ML-r²SCAN gives the (101̄) monoclinic LaSb₃O₉ surface in #11 a DFT-r2SCAN adsorption energy of atomic hydrogen of -1.19 eV.
an ML model of the study of adsorption in HSE06+D4 (starting from r2SCAN's structures) gives the (011) orthorhombic ordered Mg₀.₅Zn₀.₅As surface in #19 a HSE06-D4 Ead of H of 0.15 eV.
an ML model of the study of adsorption in HSE06+D4 (starting from r2SCAN's structures) predicts that the (10-14) surface of ThHfN2 in R-3m has a HSE06-D4 Ead of H of -0.73 eV.
ML-RPBE predicts that the (101) surface of PdZn in P4/mmm has a N adsorption energy (RPBE) of 1.87 eV.
ML-r²SCAN predicts that the (211) tetragonal Cr₁₉Tl₅ surface in #123 has a DFT-r2SCAN adsorption energy of atomic nitrogen of -1.85 eV.
an ML model of the study of adsorption in HSE06 (starting from r2SCAN's structures) predicts that the (011) monoclinic Zr(TeO₃)₂ surface in #14 has a NH₃ adsorption energy (HSE06) of -1.01 eV.
ML-RPBE predicts that the (100) surface of TaTe4 in P4/mcc has a H adsorption energy (RPBE) of 0.41 eV.
ML-r²SCAN gives the (101̄0) hexagonal ordered ScSe₀.₂₅S₀.₇₅ surface in #194 a DFT-r2SCAN adsorption energy of atomic hydrogen of -0.97 eV.